Output of a DFT surrogate for real and hypothetical materials (not first-principles results).

We ran ML-r²SCAN+rVV10 on Pb3 Pt3 S11 Zr4 (P2_1/m, #11) and found that its K_0 is 58 GPa.
We ran ML-r2SCAN on Mn2RhGa (Fm-3m) and found that its K_0 is 136 GPa.
We ran ML-r2SCAN on Ca1 Co3 Ni4 Sb2 Y1 (P6_3mc, #186) and found that its K_0 is 109 GPa.
We ran ML-r2SCAN on Pd12 Sc3 Tl6 Y2 Zr1 (P-3m1, #164) and found that its K_0 is 111 GPa.
We ran ML-r²SCAN+rVV10 on Al1 Cl24 Cs14 Cu7 Rb2 (Cm, #8) and found that its K_0 is 17.0 GPa.
We ran ML-r2SCAN on Ag4 Ge4 Ni1 (Imm2, #44) and found that its K_0 is 88 GPa.
When Al3 Au2 B3 In2 (P-6m2, #187) is calculated with ML-r2SCAN, the K_0 is 109 GPa.
When O1 Sn1 Ta6 (Pm-3, #200) is calculated with ML-r2SCAN, the K_0 is 217 GPa.